Output of a DFT surrogate.

According to ML-r2SCAN, CoRu2InC in P4/mmm has a characteristic Debye temperature Θ of 480 K.
At the ML-r2SCAN level, BePbO3 in Amm2 shows a largest piezoelectric shear constant d of 8.2 pC/N.
At the ML-r2SCAN level, ordered Ca0.5Sr0.5NbS2 in P2/m shows an E_coh of 5.20 eV per atom.
At the ML-r2SCAN + SOC level, CsNaTiSe3 in Cmcm shows a band gap Eg including spin-orbit coupling (r2SCAN) of 1.21 eV.